Estimates for ideal, clean interfaces

1. dimolybdenum nitride (001) [I4_1/amd] on rubidium fluoride (100) [Fm-3m]: ML-estimated r²SCAN+rVV10 (remark: this method failed a lab check: work of separation) work of separation 0.6 J m-2
2. niobium diboride (10-11) [P6/mmm] on tungsten diboride (0001) [P6_3/mmc]: ML-estimated r²SCAN+rVV10 work of separation 4.71 J m-2
3. antimony selenide (100) [Pnma] on platinum diphosphide (110) [Pa-3]: ML-estimated r²SCAN+rVV10 work of separation 0.86 J m-2
4. Gd2BiO2(001) [I4/mmm] on HZO(101) [P-1] [baddeleyite (-101)]: ML-estimated r²SCAN+rVV10 (remark: this method failed a lab check: work of separation) work of separation 2.23 J m-2